| Crystal | Symmetry | Case | Theory | Remark | Result |
|---|---|---|---|---|---|
| Ca₂CoAsO₆ | P2₁/c, monoclinic | - | ML-r2SCAN+U | - | orientation-averaged linear expansion coefficient α(300 K) 9.8 ppm/K |
| TaSn₂/N-terminated diamond(001) interface | - | - | ML-r2SCAN with HSE06 band edges | this method failed a lab check | electron Schottky barrier 3.37 eV |
| melt-quenched amorphous germanium titanium silicon oxide (Ge₀.₄₇Ti₀.₃₃Si₀.₂O₂) | - | - | ML-r2SCAN with HSE06's shift | a learned potential made the glass; this method failed a lab check | predicted Tauc optical gap 4.75 eV |
| GaVO₄ | R3c, rhombohedral | - | ML-DFT (r2SCAN) | - | effective hole mass 4.2 m₀ |
| ordered Mg₀.₅Cd₀.₂₅Zn₀.₂₅S | I-42m, tetragonal | (102) slab, from the bulk band edges | ML-DFT (r2SCAN) | - | ionisation energy 6.56 eV |
| Si₅OsO₆ | C2/m, monoclinic | - | ML-DFT (r2SCAN) | - | enthalpy of formation -2.16 eV/atom |
| AlN(11-20) [P6₃mc]/GeS(100) [Pnma] heterostructure | - | - | ML-r2SCAN+rVV10 with HSE06 band edges | - | VBM of AlN relative to GeS -1.90 eV |
| MoSi₂ | Fddd, orthorhombic | migration of the silicon interstitial, path: the easiest | ML-r2SCAN on a learned potential's paths | - | E_mig 0.60 eV |
| ML WSSe (S side down)/TiC(100) interface | - | - | ML-r2SCAN+rVV10 | - | unrelaxed W_sep 0.43 J/m2 |
| amorphous SiO₂/HfO₂ with a mixed-oxide dipole layer (50% Ge, 50% Tb) | - | - | ML-DFT (r2SCAN) | a learned potential made the glass; this method failed a lab check; the HfO2 is largely crystalline | shift in threshold voltage -0.209 V |
| amorphous Ti80B18Al2 | - | - | ML-DFT (r2SCAN) | a learned potential made the glass | density (d) 4.50 g cm⁻³ |
| CaCdCu₈S₆ | P1, triclinic | - | ML-DFT (r2SCAN) | without LO-TO splitting | highest Γ-point phonon frequency 349 cm^-1 |
| melt-quenched amorphous Ge–Si–As–Te–Se (20 at.% Ge, 16 at.% Si, 10 at.% As, 4 at.% Te and 50 at.% Se) | - | - | ML-hybrid DFT (HSE06) | a learned potential made the glass | predicted E_g excluding tail states 2.14 eV |
| IrGa/AlGaSb₂(001) interface | - | - | ML-DFT (r2SCAN) | - | γ_int 0.32 J/m2 |
| amorphous Ta64Y36 oxide | - | - | ML-r2SCAN+rVV10 | a learned potential made the glass | formation energy per atom -3.34 eV/atom |
| Zn₀.₁₈₇₅Cd₀.₁₂₅Mg₀.₆₈₇₅S/Al₀.₃₁₂₅In₀.₆₈₇₅P heterostructure, (001) orientation, at the in-plane lattice constant of Zn₀.₃₁₂₅Mg₀.₆₈₇₅Se | - | - | ML-HSE06+SOC | this method failed a lab check | VBM of Zn₀.₁₈₇₅Cd₀.₁₂₅Mg₀.₆₈₇₅S relative to In₀.₆₈₇₅Al₀.₃₁₂₅P -1.43 eV |
| MnCo5Ga6 | Immm | (011) surface | ML-DFT (r2SCAN) | - | WF 4.27 eV |
| MnSi₂Sb₂Rh₃ | Cm, monoclinic | - | ML-r2SCAN+rVV10 | - | enthalpy of formation -0.49 eV/atom |
| Sc₂TiSnO₆ | P-31c, trigonal | - | ML-G0W0 with spin-orbit coupling | - | predicted energy band gap 3.29 eV |
| CaMg₂As₂ | P-3m1, trigonal | substitutional lanthanum impurity at the magnesium site | ML-DD-RSH-CAM | further charges may be stable | transition level ε(+1/0) measured from the VBM 1.98 eV |
| Ru₃Tl/a-HfO₂ | - | - | ML-DFT (r2SCAN) | a learned potential made the glass; this method failed a lab check | gate electrode EWF 4.17 eV |
| CaYMo₂O₆ | Pm, monoclinic | - | ML-r2SCAN+U+rVV10 | - | shear modulus μ 78 GPa |
| ErSnO3 | Pnma | (010) surface, from the bulk band edges | ML-r2SCAN+U | 4f levels left out | ionisation energy 4.82 eV |
| Ba₂PbO₄(001) [I4/mmm]/NaErS₂(10-14) [R-3m] heterostructure | - | - | ML-r2SCAN+rVV10 with HSE06 band edges | 4f levels left out | VBM of Ba₂PbO₄ relative to NaErS₂ -1.61 eV |